# Estimates from a network trained on simulations for real and hypothetical materials

crystal; functional; remark; electron injection barrier [eV]
In(101)/rhombohedral InSe(0001); ML-r²SCAN+rVV10 with HSE06 band edges; this method failed a lab check; -0.29
Fm-3m NbN(100) on Pa-3 FeS2(100); ML-r²SCAN+rVV10 with HSE06 band edges; this method failed a lab check; 0.38
I41/amd Sn(100) on P63/mmc InGaO3(0001); ML-r²SCAN+rVV10 with HSE06 band edges; this method failed a lab check; -0.25
IrO2(110)/LaP(100); ML-r²SCAN+rVV10 with HSE06 band edges; this method failed a lab check; -0.10
FeAl3Si2(110)/Li2Te(111), lattice match 2; ML-r²SCAN+rVV10 with HSE06 band edges; this method failed a lab check; 1.48
P4132 Nb3Al2C(100) on Cmcm CaSO4(010); ML-r²SCAN+rVV10 with HSE06 band edges; this method failed a lab check; 2.75
Ta5B6(010)/trigonal Si3N4(10-10); ML-r²SCAN+rVV10 with HSE06 band edges; this method failed a lab check; 3.89
Zr(0001)/In4Se3(010); ML-r²SCAN+rVV10 with HSE06 band edges; this method failed a lab check; 0.13
B13C2(01-12)/ZnTe(100); ML-r²SCAN+rVV10 with HSE06 band edges; this method failed a lab check; 1.45
TiAl3(101)/Si2N2O(100); ML-r²SCAN+rVV10 with HSE06 band edges; this method failed a lab check; 3.44
Cmcm TiSi2(001) on R-3m B6P(10-11); ML-r²SCAN+rVV10 with HSE06 band edges; this method failed a lab check; 1.24
FePt(001)/cubic CuI(100); ML-r²SCAN+rVV10 with HSE06 band edges; this method failed a lab check; 1.94
PdAs2(110)/Bi2Se3(0001); ML-r²SCAN+rVV10 with HSE06 band edges; this method failed a lab check; -0.75
Fm-3m Au(100) on Fm-3m K2O(110); ML-r²SCAN+rVV10 with HSE06 band edges; this method failed a lab check; 1.99
Ag2F(10-10)/Rb2Se(110); ML-r²SCAN+rVV10 with HSE06 band edges; this method failed a lab check; 1.52
NiB(010)/AgYTe2(001); ML-r²SCAN+rVV10 with HSE06 band edges; this method failed a lab check; 0.75